Ba3Fe2SiO8 in Ama2, #40 | ML-r2SCAN+U | elastic anisotropy (universal index) 0.39
potassium copper sulfide K2Cu4S3 in C2/m, #12 | ML-r2SCAN+rVV10 | elastic anisotropy (universal index) 1.03
intermetallic Mn3Ga7SnIr3 in P4mm, #99 | ML-DFT-r2SCAN | elastic anisotropy (universal index) 0.74
La4Sb2N2Se in C2/m, #12 | ML-r2SCAN+rVV10 | elastic anisotropy (universal index) 1.86
sodium cadmium aluminum phosphide NaCdAlP2 in P2/m, #10 | ML-r2SCAN+rVV10 | elastic anisotropy (universal index) 1.20
strontium bismuth aluminum silicide SrBi2AlSi in I4mm, #107 | ML-DFT-r2SCAN | elastic anisotropy (universal index) 2.56
Hf2TiNi3PdTe4 in Pm, #6 | ML-DFT-r2SCAN | elastic anisotropy (universal index) 0.35
Sc3AgZn2 in P4/mmm | ML-DFT-r2SCAN | elastic anisotropy (universal index) 1.32
rubidium barium hafnium oxide Rb2BaHfO4 in P2/c, #13 | ML-r2SCAN+rVV10 | elastic anisotropy (universal index) 2.29
intermetallic Sn5Ir3Pd5Rh3 in Cmmm, #65 | ML-DFT-r2SCAN | elastic anisotropy (universal index) 0.39
Ra2RuO4 in I4/mmm | ML-DFT-r2SCAN | elastic anisotropy (universal index) 0.42
SrCoAlSi2 in I-4m2 | ML-DFT-r2SCAN | elastic anisotropy (universal index) 0.144
intermetallic Ba5Sr3Ni2 in Ibam, #72 | ML-DFT-r2SCAN | elastic anisotropy (universal index) 0.42
calcium tin telluride Ca3SnTe4 in Cmmm, #65 | ML-r2SCAN+rVV10 | elastic anisotropy (universal index) 1.12
BaIrZn2Au in P4/mmm | ML-DFT-r2SCAN | elastic anisotropy (universal index) 9.5
intermetallic CrCuGa in P-62m, #189 | ML-DFT-r2SCAN | elastic anisotropy (universal index) 0.32